# Values estimated by a neural network for real and hypothetical materials (not calculations)

| formula | space group | functional | heat of formation [eV per atom] |
|---|---|---|---|
| K₁₇P₃N₃₀O₁₃ | P-3m1 | ML-r2SCAN+rVV10 | -0.90 |
| C₈H₁₂NO₅PS₂ | P2₁/m | ML-r2SCAN meta-GGA | -0.49 |
| RbNbO(P₂O₇) | P2₁/c | ML-r2SCAN meta-GGA | -2.60 |
| LaV2FeTe7Pd | P4/mmm | ML-r2SCAN+rVV10 | -0.59 |
| LaSi₂Tc₂Mo₂C₃ | P6₃/mmc | ML-r2SCAN meta-GGA | -0.28 |
| Na6VF8 | P21/m | ML-r2SCAN+U | -2.98 |
| CaYGe₃ | Cmcm | ML-r2SCAN meta-GGA | -0.65 |
| SrLa2MnO | P4/mmm | ML-r2SCAN+rVV10 | -1.15 |
| MnCoGe2 | Cmcm | ML-r2SCAN meta-GGA | -0.01 |
| LaZnSiSb | R3 | ML-r2SCAN+rVV10 | -0.63 |
| La₂ZrGeTe₆ | P-1 | ML-r2SCAN+rVV10 | -1.21 |
| Sc₄Ta₂B₆N₃ | P-3m1 | ML-r2SCAN meta-GGA | -1.35 |